Estimates, from a fitted model

For each compound: ML-estimated volume per atom [Å³ per atom]; ML-estimated enthalpy of formation [eV atom⁻¹]; ML-estimated highest phonon frequency [cm-1]
Na₂Sr₆Nb₂V₂O₁₇ = 14.48 -3.0 887
SmC₁₅I₆ = 24.0 0.10 1900
CsInI₃ = 45.3 -1.1 150
Cs₄ZnAs₁₄ = 32.7 -0.33 302
BaTb2O4 = 15.90 -3.6 587
C₆SN₂H₃Cl = 12.56 0.10 3143
Te₁₂H₂₀Cl₈N₂Ni₃O₂ = 17.98 -0.42 2287
LiNi₂TeO₁₂ = 12.98 -0.66 952